Values estimated by a neural network for materials that may not exist (not simulated directly).

Calculations on a Br(O) center in rhombohedral SmOF with ML-HSE06 (remark: further charges may be stable; 4f levels left out) yield a (+/0) charge transition level above the VBM of 5.3 eV.
Calculations on Na2BiNpS4 (space group P2/m) with ML-r2SCAN+rVV10 yield an electron effective mass m* of 0.4 m_e.
With ML-r2SCAN with hybrid band edges, we obtain for an a-Hf0.7Ti0.3O1.45N0.36 gate dielectric on 4H-SiC (remark: a learned potential made the glass; this method failed a lab check) a ΔEc (Hf0.7Ti0.3O1.45N0.36 relative to 4H-SiC) of -0.2 eV.
With ML-r²SCAN, we obtain for RhZn2Sn4 (space group C2/m) a ħω_p of 5.2 eV.
Calculations on Ca15Cu8MnO24 (space group P1) with ML-r2SCAN+U yield a shear modulus G of 63 GPa.
Calculations on the (11-1) Nb3Sn4Ge6Mo3 surface (space group Pm) with ML-r²SCAN yield a surface energy of 1.3 J/m².
With ML-r2SCAN+rVV10 with HSE06 band edges, we obtain for CoAl(110)/Sc2Si2O7(111) (thortveitite type) a barrier height ΦBn of 2.1 eV.
With ML-r2SCAN+rVV10 with HSE06 band edges, we obtain for a H(i) center in TaSeCl3 (space group P2/c) (remark: further charges may be stable) a (+/0) charge transition level above the VBM of 0.9 eV.
With ML-r2SCAN with HSE06 band edges, we obtain for CoSn2 in contact with CdS(0001) (remark: this method failed a lab check) a barrier height ΦBn of 0.2 eV.
With ML-r2SCAN+rVV10 with HSE06 band edges, we obtain for Cm InGa3N4(010) [wurtzite (11-20)] on R-3m TlErS2(0001) (remark: 4f levels left out) a ΔEv (InGa3N4 relative to TlErS2) of -1.4 eV.
With ML-r²SCAN, we obtain for KHf2Cr6N11 (space group F-43m) a formation energy of -0.8 eV/atom.
Calculations on a N(O) center in minrecordite (CaZn(CO3)2) with ML-r2SCAN with HSE06 band edges (remark: further charges may be stable) yield a (0/−) charge transition level above the VBM of 2.9 eV.
With ML-r2SCAN+rVV10 with HSE06 band edges, we obtain for the TaB(010)/Zn2V2O7(021) interface (remark: this method failed a lab check) a barrier height ΦBn of 0.3 eV.
Calculations on V4Pd2C3 (space group R-3m) with ML-r²SCAN yield a ħω_p of 3.8 eV.
With ML-r²SCAN, we obtain for Ti6PdAs2 (space group P-62m) an incompressibility of 145 GPa.
Calculations on SrZn2Al (space group Cmcm) with ML-r²SCAN yield a ħω_p of 4.4 eV.
Calculations on Sb5BrO4F6 (space group P-1) with ML-HSE06 yield a predicted VBM–CBM gap of 4.3 eV.
With ML-r²SCAN, we obtain for Ca2GeZrN4 (space group I-4) a predicted VBM–CBM gap of 3.4 eV.
Calculations on the (001) ScSrSb surface (space group P4/nmm) with ML-r²SCAN yield an E_vac − EF of 2.1 eV.
With ML-r2SCAN on a learned potential's paths, we obtain for migration of the barium vacancy in BaSn2O5 (space group Pnma) (ion charge: 2, path: the easiest) an activation barrier for hopping of 2.0 eV.
With ML-RPBE, we obtain for the (0001) surface of In5Ga5As12 (space group P-3m1) an E_ads(H) from RPBE of -0.1 eV.
Calculations on a Mg(In) center in In2Sn2O7 (space group C2/c) with ML-r2SCAN with HSE06 band edges (remark: further charges may be stable) yield a (0/−) charge transition level above the VBM of 1.2 eV.
With ML-r²SCAN, we obtain for amorphous SiAlYTeOx (Si:Al:Y:Te = 51:29:15:5) (remark: a learned potential made the glass) a static dielectric constant ε0 of 7.1.
Calculations on PtBi on amorphous HfSiO4 with ML-r²SCAN (remark: a learned potential made the glass; this method failed a lab check) yield an effective work function of the metal on the dielectric of 4.4 eV.
With ML-r2SCAN+rVV10, we obtain for the (001) Al3GaP4 surface (space group P-4m2) an IP of 5.7 eV.
Calculations on the (10-11) Al6GaC surface (space group R-3) with ML-r²SCAN yield an E_vac − EF of 4.1 eV.
Calculations on a neutral V(Ge) center in Hg4GeSe3S (space group P4/mmm) (Ge-rich) with ML-r2SCAN+rVV10 yield an E_f of 0.6 eV.
With ML-r2SCAN, quasi-harmonic to first order, we obtain for Fe24Si4Sn3Pb (space group Cm) an average linear CTE at 300 K (r2SCAN) of 13 ppm/K.
Calculations on GeSi8C9 (space group P31m) with ML-HSE06 yield a predicted VBM–CBM gap of 2.9 eV.
Calculations on the HfSiS–1L-GaTe interface with ML-r2SCAN+rVV10 with HSE06 band edges (remark: this method failed a lab check) yield a barrier height ΦBn of 1.1 eV.
With ML-r2SCAN+rVV10, we obtain for Y3Al5O12(110) covered by NaI(100) (remark: this method failed a lab check) an ideal work of separation (W_sep) of 0.9 J/m².
Calculations on amorphous ZrZnOx (Zr:Zn = 67:33) with ML-r2SCAN+rVV10 (remark: a learned potential made the glass) yield an energy of formation ΔEf of -3.1 eV/atom.